Properties predicted by machine learning for real and hypothetical materials (not first-principles results).

| Crystal | Theory | Remark | Result |
|---|---|---|---|
| InGaAs (31.25% In)/In<sub>0.25</sub>Al<sub>0.75</sub>As<sub>0.4375</sub>Sb<sub>0.5625</sub> interface on a (001) GaAs substrate | ML-HSE06 + spin-orbit coupling | this method failed a lab check | conduction band offset (In<sub>0.25</sub>Al<sub>0.75</sub>As<sub>0.4375</sub>Sb<sub>0.5625</sub> relative to In<sub>0.3125</sub>Ga<sub>0.6875</sub>As) 0.4 eV |
| GaAs/Al<sub>0.4375</sub>Ga<sub>0.5625</sub>As<sub>0.8125</sub>Sb<sub>0.1875</sub> interface on a (110) Hg<sub>0.1875</sub>Cd<sub>0.8125</sub>S substrate | ML-HSE06 + spin-orbit coupling | this method failed a lab check | conduction band offset (Al<sub>0.4375</sub>Ga<sub>0.5625</sub>As<sub>0.8125</sub>Sb<sub>0.1875</sub> relative to GaAs) 0.5 eV |